Estimates, from a fitted model

For each compound: ML-estimated band-gap energy [eV]; ML-estimated highest phonon frequency [cm⁻¹]; ML-estimated total thermal conductivity [W/(m K)]; ML-estimated shear modulus [GPa]; ML-estimated formation enthalpy [eV/atom]
Li2GeS3 (lithium metathiogermanate), 3.3, 470, 4.23, 17.1, -1.0
Na2In1.7Tm0.3GeSe6 (Cc), 2.4, 310, 0.78, 10.6, -0.9
silver aluminum gallium oxide AgAl0.13Ga0.87O2, 2.6, 700, 4.03, 49.2, -1.5
calcium cerium copper selenide CaCeCuSe3, 1.7, 230, 1.25, 26.1, -1.7
S0.9Se0.1, 2.4, 490, 1.69, 6.5, -0.02
yttrium manganese copper oxide Y2MnCuO6, 1.5, 650, 2.66, 73, -2.8
Rb6Y2P2W6O29, 3.6, 1100, 1.17, 31.0, -2.6
NaAlSeO, 4.0, 800, 2.49, 22.2, -2.1